{"compound": "Zr2PdAu3Al2", "space_group": "P3m1", "method": "ML-DFT-r2SCAN", "modulus of rigidity (G) [GPa]": 59}
{"compound": "B2FeAl", "space_group": "No. 139", "method": "ML-DFT-r2SCAN", "modulus of rigidity (G) [GPa]": 130}
{"compound": "AlZn2GaSi3SnAs6", "space_group": "No. 82", "method": "ML-DFT-r2SCAN", "modulus of rigidity (G) [GPa]": 44.5}
{"compound": "Cs3TlW2S8", "space_group": "No. 7", "method": "ML-r²SCAN+rVV10", "modulus of rigidity (G) [GPa]": 7.0}
{"compound": "Hf4CoAuP2", "space_group": "No. 6", "method": "ML-DFT-r2SCAN", "modulus of rigidity (G) [GPa]": 88}
{"compound": "Rb2Bi4O7", "space_group": "No. 11", "method": "ML-r²SCAN+rVV10", "modulus of rigidity (G) [GPa]": 14.4}
{"compound": "Zr3Sc7N10", "space_group": "No. 107", "method": "ML-DFT-r2SCAN", "modulus of rigidity (G) [GPa]": 172}
{"compound": "NaMg6Ag5Pt9", "space_group": "No. 166", "method": "ML-DFT-r2SCAN", "modulus of rigidity (G) [GPa]": 47.1}
{"compound": "TiAlRuIr", "space_group": "F-43m", "method": "ML-DFT-r2SCAN", "modulus of rigidity (G) [GPa]": 147}
{"compound": "Li2Cr3PaN6", "space_group": "No. 12", "method": "ML-DFT-PBEsol", "modulus of rigidity (G) [GPa]": 104}
{"compound": "Cu3NiFe8O16", "space_group": "No. 53", "method": "ML-DFT-r2SCAN", "modulus of rigidity (G) [GPa]": 70}
{"compound": "Ca4In2PtAu5", "space_group": "No. 5", "method": "ML-DFT-r2SCAN", "modulus of rigidity (G) [GPa]": 22.1}